Values estimated by a neural network for known or invented materials (not simulated directly)

When the ZrPdCr(210) surface (#62) is calculated with ML-PBEsol, the γ_surf is 1.99 J m⁻².
When the (11-1) surface of Ge4Sn2NbAsO13 (C2) is calculated with ML-r2SCAN, the γ_surf is 0.66 J m⁻².
We ran ML-r2SCAN on the (01-12) surface of AlTi4N5 (P3m1) and found that its γ_surf is 1.77 J m⁻².
When the Ir₂RhSn(111) surface (#216) is calculated with ML-r2SCAN, the γ_surf is 1.65 J m⁻².
We ran ML-r2SCAN on the Ni₅SiB(111) surface (#9) and found that its γ_surf is 2.30 J m⁻².
We ran ML-r2SCAN on the (100) surface of HfZrCu2 (P4mm) and found that its γ_surf is 2.10 J m⁻².
We ran ML-r2SCAN on the LiSbGeO₄(010) surface (#74) and found that its γ_surf is 0.29 J m⁻².
We ran ML-r2SCAN on the La₃Mg₂Co₂(001) surface (#12) and found that its γ_surf is 0.70 J m⁻².
We ran ML-r2SCAN on the Mg₄NiGe(112) surface (#125) and found that its γ_surf is 0.90 J m⁻².
We ran ML-r2SCAN on the ZnAl₃SnP₅(102̄) surface (#1) and found that its γ_surf is 0.94 J m⁻².
When the LiLaTl(213̄1) surface (#189) is calculated with ML-r2SCAN, the γ_surf is 0.84 J m⁻².
We ran ML-r2SCAN on the Sc₂InTe₃Se₃(11̄2) surface (#2) and found that its γ_surf is 0.19 J m⁻².
We ran ML-r2SCAN on the Rb₂Sc₄O₅(OH)₄·H₂O(11̄0) surface (#2) and found that its γ_surf is 0.42 J m⁻².
When the ZnGa₂Se₂S₂(100) surface (#5) is calculated with ML-r2SCAN, the γ_surf is 0.58 J m⁻².
When the RbH₃Cl₄(213̄1) surface (#167) is calculated with ML-r2SCAN+rVV10, the γ_surf is 0.15 J m⁻².
We ran ML-r2SCAN on the (001) surface of In4Sn5Te4Se7 (P1) and found that its γ_surf is 0.14 J m⁻².